Crystal	Theory	Remark	Separation work [J/m2]
HfZrO₄(001) [P1̄] [baddeleyite (001)] grown on Sc₅Ge₃(101̄0) [P6₃/mcm]	ML-r2SCAN+rVV10	this method failed a lab check	2.7
P4/mbm KAlF4(001) on F-43m TbNiSb(100)	ML-r2SCAN+rVV10	this method failed a lab check	0.3
YPt₂(100) [Fd3̄m] grown on GaAs(100) [F4̄3m]	ML-r2SCAN+rVV10	this method failed a lab check	2.6
P2/c ZnWO4(110) on I4/mmm Sr3Ti2O7(001)	ML-r2SCAN+rVV10	this method failed a lab check	1.0